Properties predicted by machine learning for possibly hypothetical materials (not simulated directly):

In3CoB2Mo3O18 in P-1
functional: ML-r2SCAN+U shifted to the HSE06 gap
lowest photon energy with direct absorption coefficient α_dir ≥ 10 μm⁻¹: 4.56 eV

Cs2FeS2 in Ibam
functional: ML-r2SCAN+rVV10
estimated change in the smallest direct energy gap per unit volumetric strain: 0.48 eV

CuHfP in Pnma
functional: ML-r2SCAN meta-GGA
E_form (SOC): -0.83 eV/atom

V2Al3 in Fdd2
functional: ML-r2SCAN meta-GGA
stiffness matrix element C33: 252 GPa

InSi in Pnma, neutral Si vacancy defect, Si-rich chemical potentials
functional: ML-r2SCAN meta-GGA
change in net magnetic moment: 0.00 Bohr magnetons

FeW2B4 in Fmm2
functional: ML-r2SCAN meta-GGA
real part ε1 of the complex permittivity for 633 nm light: -3.4

ClNi4Pd3Si8Sr4 in R-3m
functional: ML-r2SCAN meta-GGA
ωp,min: 1.57 eV

tetragonal SrO2 (001)/orthorhombic CrSBr (001) junction
functional: ML-r2SCAN+rVV10
shortest film–substrate distance: 3.19 Å

Bi3YS6 in P21/m
functional: ML-r2SCAN+rVV10
largest phonon band gap: 0 cm^-1

CuAu6Ge in P4/mmm
functional: ML-r2SCAN meta-GGA
C_abs/V of a small sphere in water (700–1350 nm): 3.02 μm²/μm³

FeGaIrTi in F-43m
functional: ML-r2SCAN meta-GGA
F_vib including zero-point energy at 1000 K: -328 meV/atom

SrZn2InGa in Imm2
functional: ML-r2SCAN meta-GGA
B: 55 GPa

CuGa3Pd4Sr2 in P-4m2
functional: ML-r2SCAN meta-GGA
N(EF): 0.438 per eV per atom

In2Ni7 in Pbam
functional: ML-r2SCAN meta-GGA
interband imaginary permittivity ε″ at 0.75 eV: 72

Al20Ni2Ti in Fd-3m
functional: ML-r2SCAN meta-GGA
reflectance trough wavelength: 452 nm

Ce(001) on Pb-ended PbTiO3(100) (tetragonal perovskite structure)
functional: ML-r2SCAN+rVV10
interfacial spacing d: 2.57 Å